ML-r²SCAN gives Ca2Sc3P3Pd4Pt3 (space group I-4m2, tetragonal) a bulk modulus B0 of 127 GPa.
ML-r²SCAN+rVV10 predicts that CuTl3S2 (space group P31m, trigonal) has a bulk modulus B0 of 23 GPa.
ML-r²SCAN predicts that Ga4Al5 (space group F-43m, cubic) has a bulk modulus B0 of 74 GPa.
ML-r²SCAN predicts that Zr2NiSe4 (space group C2/m, monoclinic) has a bulk modulus B0 of 69 GPa.
ML-r²SCAN predicts that RhSr2O4 (space group I4_1/acd, tetragonal) has a bulk modulus B0 of 135 GPa.
ML-r²SCAN gives RhScGe (space group Pnma, orthorhombic) a bulk modulus B0 of 148 GPa.
ML-r²SCAN gives Cs2MoO7S (space group Cc, monoclinic) a bulk modulus B0 of 22 GPa.
ML-r²SCAN+rVV10 gives PaTcTe6Se4O28 (space group P1, triclinic) a bulk modulus B0 of 35 GPa.